Learned estimates of DFT results for materials that may not exist (not simulated directly).

Within ML-r2SCAN+rVV10, Pnma SrHfO3(010) on I4/mmm Pt2Si(101), fit 3 (remark: this method failed a lab check) is found to have a work of separation of 1.29 J/m².
Al with Ru in solid solution (700 K) was studied in ML-r²SCAN, where its free energy of segregation to grain boundaries equals -0.48 eV.
Within ML-r²SCAN, Ir$_{2}$CrCo (Fm-3m) is found to have a bulk modulus of 258 GPa.
Within ML-r²SCAN, HfTiMn2Rh2Se8 (Cm) is found to have an estimated band gap of 0.00 eV.
Within ML-r2SCAN with HSE06 band edges, a sulfur substitutional on selenium in BaB$_{2}$Se$_{6}$ (Cmce) (remark: further charges may be stable) is found to have a transition level above valence band (+1/0) of 0.16 eV.
Within ML-r²SCAN, Mg2SeTe (P-4m2) (remark: without LO-TO splitting) is found to have a highest zone-center phonon of 291 cm⁻¹.
Within ML-DD-RSH-CAM, P vacancy in Ba7Cd3In2As3P5 (P1) (remark: further charges may be stable) is found to have a transition level above valence band (+1/0) of 0.82 eV.
MgCrO$_{4}$ (magnesium chromate) (Pnma) was studied in ML-r²SCAN, where its hole mass equals 3.4 m_e.
In0.25Al0.4375Ga0.3125N/In0.0625Al0.9375N on ZnO(0001) was studied in ML-HSE06 + SOC (remark: this method failed a lab check), where its electron barrier from the first layer into the second equals 1.15 eV.
Lu$_{10}$Ge$_{2}$O$_{19}$ (Pm) was studied in ML-r2SCAN+rVV10, where its mean lattice thermal conductivity with one isotope of each element at 300 K by the Boltzmann equation in r2SCAN equals 3.01 W/(m K).
Within ML-r²SCAN, amorphous Si14Zn14Te52Se20 (remark: a learned potential made the glass) is found to have a static dielectric constant of 14.9.
Na$_{2}$Ge$_{2}$Se$_{5}$ (Pna2$_{1}$) was studied in ML-r2SCAN+rVV10, where its formation energy equals -0.69 eV per atom.
The (100) surface of MgWN2 (Pnnm) was studied in ML-r²SCAN, where its ionization energy equals 2.92 eV.
PbWSiN$_{4}$ (P6$_{3}$) was studied in ML-r²SCAN, where its hole mass equals 1.78 m_e.
Ca$_{2}$Pd$_{8}$As (Amm2) was studied in ML-r²SCAN, where its formation energy equals -0.56 eV per atom.
Within ML-r2SCAN+rVV10, trigonal La$_{2}$O$_{3}$(0001) on BaHBr(001) (remark: this method failed a lab check) is found to have a work of separation of 0.40 J/m².
the TiCu$_{2}$Al/GaN(10-10) interface was studied in ML-r2SCAN with HSE06 band edges (remark: this method failed a lab check), where its electron barrier equals 0.66 eV.
the InAlSb (In fraction 0.0625)/GaAsP (P fraction 0.0625) interface (substrate: AlP$_{0.0625}$Sb$_{0.9375}$(001)) was studied in ML-HSE06 + SOC (remark: this method failed a lab check), where its hole barrier from the first layer into the second equals -0.13 eV.
Sb2S3 (R-3m) was studied in ML-r2SCAN+rVV10, where its hole mass equals 0.40 m_e.
Within ML-HSE, Na$_{14}$Mn$_{2}$S$_{9}$ (P-3) is found to have an estimated band gap of 2.96 eV.
Within ML-r²SCAN, Y$_{8}$Al$_{4}$Zn$_{9}$ (C2/m) is found to have a shear modulus of 44.7 GPa.
YAl$_{3}$In$_{2}$S$_{7}$ (P2$_{1}$/c) was studied in ML-r²SCAN, where its formation energy equals -1.28 eV per atom.
Within ML-HSE, a chlorine substitutional on sulfur in YPSe$_{3}$S (P-1) (remark: further charges may be stable) is found to have a transition level above valence band (+1/0) of 1.07 eV.
Within ML-r²SCAN, Sr$_{12}$Ca$_{6}$Mg (R-3) is found to have an estimated band gap of 0.00 eV.